Q: What does ML-r2SCAN with HSE06 band edges give for VIr on Ge(111) (remark: this method failed a lab check)?
A: The barrier height ΦBn is 0.61 eV.

Task: estimate the ML-r2SCAN+rVV10 result for 1L PtTe₂ supported on In(101).
Answer: unrelaxed work of separation W_sep 0.57 J m-2

Task: estimate the ML-r2SCAN+U result for KCdFe(PO4)2 (P21/c).
Answer: effective hole mass 10.1 m0

Q: What does ML-r2SCAN give for orthorhombic zirconium niobium carbide (Zr₂NbC₃) (Immm, No. 71)?
A: The bulk modulus B0 is 261 GPa.

Task: estimate the ML-r2SCAN result for trigonal potassium samarium oxide (KSmO₂) (P3, No. 143).
Answer: effective hole mass 5.3 m0

Q: What does ML-r2SCAN+rVV10 with HSE06 band edges give for hexagonal ZrNi₃(10-11) deposited on cubic Li₂AgSb(110) (remark: this method failed a lab check)?
A: The barrier height ΦBn is 0.82 eV.

Q: What does ML-r2SCAN give for a (210)-oriented surface of orthorhombic Tl₂CS (Pna2₁, No. 33)?
A: The ionization potential is 4.50 eV.

Task: estimate the ML-r2SCAN result for a (130)-oriented surface of orthorhombic Hf-Zn-Ga-Cu compound Hf₃Zn₁₉Ga₂Cu₁₀ (Immm, No. 71).
Answer: work function φ 4.33 eV

Task: estimate the ML-r2SCAN with HSE06's shift result for a-Sb₂₁Ge₆Se₇₃ (remark: a learned potential made the glass; this method failed a lab check).
Answer: predicted E_Tauc 1.34 eV

Task: estimate the ML-r2SCAN result for the interface between NbAl₃ and Si(100), with C segregation.
Answer: interfacial energy γ 1.34 J m-2

Q: What does ML-r2SCAN+rVV10 give for a (001)-oriented surface of triclinic ruthenium tungsten selenide (RuW₂Se₄) (P-1, No. 2)?
A: The surface energy per unit area is 0.36 J m-2.

Task: estimate the ML-r2SCAN with HSE06 band edges result for a Ni substitutional on Cu in monoclinic Cu₂MgSiTeSe₃ (Cm, No. 8) (in the growth that favours it most) (remark: further charges may be stable).
Answer: midgap formation energy 1.08 eV

Task: estimate the ML-HSE06 result for a Bi monovacancy in monoclinic Hf-Ti-Rh-Bi compound HfTiRh₂Bi₂ (Pm, No. 6) (remark: further charges may be stable).
Answer: trap level Et − Ev (−/0) 0.53 eV

Q: What does ML-r2SCAN+rVV10 give for Ga-jadeite (NaGaSi₂O₆) (remark: without LO-TO splitting)?
A: The top zone-centre optical mode is 1078 cm^-1.

Task: estimate the ML-r2SCAN+rVV10 result for Fd-3m YNi2(110) on P-6m2 LiPd(10-10) (remark: this method failed a lab check).
Answer: W_sep 3.50 J m-2

Task: estimate the ML-HSE06 result for rhombohedral yttrium indium chromium hydride (Y₄In₃Cr₃H₃₀) (R-3, No. 148).
Answer: predicted electronic band gap 3.46 eV